As2CdSiSeS3 (space group #8), In substitutional on Cd (In(Cd))
functional: ML-r²SCAN with HSE06 band edges
remark: further charges may be stable
transition level above valence band (+1/0): 1.4 eV

ferroelectric orthorhombic HfO2, W substitutional on Hf (W(Hf))
functional: ML-r²SCAN
remark: further charges may be stable
transition level above valence band (+1/0): 3.5 eV

Sr5Ga6S14 (space group #14), Li substitutional on Ga (Li(Ga))
functional: ML-HSE
remark: further charges may be stable
transition level above valence band (+1/0): 0.7 eV

V2Pt3Se8 (space group Pbam), interstitial Pt
functional: ML-r²SCAN with HSE06 band edges
remark: further charges may be stable
transition level above valence band (+1/0): 0.6 eV

CsSmSiS4 (space group P212121), Sm on Cs's site
functional: ML-DD-RSH-CAM
remark: further charges may be stable; 4f levels left out
transition level above valence band (+1/0): 3.7 eV

RbInHfO4 (space group #11), Sr substitutional on Rb (Sr(Rb))
functional: ML-DD-RSH-CAM
remark: further charges may be stable
transition level above valence band (+1/0): 6.0 eV

NbON (space group #14), O monovacancy (V(O))
functional: ML-DD-RSH-CAM
remark: further charges may be stable
transition level above valence band (+1/0): 2.5 eV

SrSiN2 (space group #14), O substitutional on N (O(N))
functional: ML-HSE
remark: further charges may be stable
transition level above valence band (+1/0): 3.5 eV